Compound  Space group  Case  Method  Remark  Result
Li$_{2}$CoCrS$_{4}$  #12  copper in an interstitial position (Cu$_\text{i}$)  an ML model of the study of a defect (r2SCAN, against HSE06's band edges)  further charges may be stable  ΔE$_{f}$ of the defect at midgap under optimal growth conditions for its formation 1.23 eV
MgGeAs2  I-42d  Nd on Ge's site  an ML model of the study of a defect (r2SCAN, against HSE06's band edges)  further charges may be stable  ΔE$_{f}$ of the defect at midgap under optimal growth conditions for its formation 2.63 eV
KNaMgSnSe$_{4}$  #112  cadmium at the magnesium position (Cd$_\text{Mg}$), in the growth limit that most favours this defect  ML-r2SCAN+rVV10 with HSE06 band edges  further charges may be stable  formation energy (E$_{F}$ = E$_{g}$/2) -0.05 eV
molybdenum diselenide  #160  nitrogen at the selenium position (N$_\text{Se}$), in the growth limit that most favours this defect  ML-r2SCAN+rVV10 with HSE06 band edges  further charges may be stable  formation energy (E$_{F}$ = E$_{g}$/2) 1.05 eV
Na$_{3}$Sn$_{2}$ClF$_{6}$  #167  vanadium at the sodium position, in the growth limit that most favours this defect  ML-r2SCAN with HSE06 band edges  further charges may be stable  formation energy (E$_{F}$ = E$_{g}$/2) 1.41 eV
Ba$_{5}$SrO$_{6}$  #12  nitrogen at the oxygen position (N$_\text{O}$), in the growth limit that most favours this defect  ML-r2SCAN with HSE06 band edges  further charges may be stable  formation energy (E$_{F}$ = E$_{g}$/2) 1.21 eV
Ba$_{2}$BN$_{2}$F  #62  boron-on-nitrogen antisite defect (B$_\text{N}$), in the growth limit that most favours this defect  ML-r2SCAN with HSE06 band edges  further charges may be stable  formation energy (E$_{F}$ = E$_{g}$/2) 2.93 eV
AgMgAlSe3  Cm  Ag vacancy, in the growth that favours it most  ML-r2SCAN+rVV10 with HSE06 band edges  further charges may be stable  formation energy (E$_{F}$ = E$_{g}$/2) -0.01 eV
CuAlTeSe  #24  nitrogen at the selenium position (N$_\text{Se}$), in the growth limit that most favours this defect  ML-r2SCAN+rVV10 with HSE06 band edges  further charges may be stable  formation energy (E$_{F}$ = E$_{g}$/2) 2.09 eV
CaMg$_{2}$S$_{3}$  #164  missing calcium atom (v$_\text{Ca}$), in the growth limit that most favours this defect  ML-r2SCAN with HSE06 band edges  further charges may be stable  formation energy (E$_{F}$ = E$_{g}$/2) 0.02 eV
Sr$_{3}$Ga$_{4}$O$_{9}$  #2  nitrogen in an interstitial position (N$_\text{i}$)  an ML model of the study of a defect (r2SCAN, against HSE06's band edges)  further charges may be stable  ΔE$_{f}$ of the defect at midgap under optimal growth conditions for its formation 4.13 eV
Sr$_{3}$Ta$_{6}$Ge$_{4}$O$_{26}$  #189  missing strontium atom (v$_\text{Sr}$), in the growth limit that most favours this defect  ML-r2SCAN with HSE06 band edges  further charges may be stable  formation energy (E$_{F}$ = E$_{g}$/2) 1.39 eV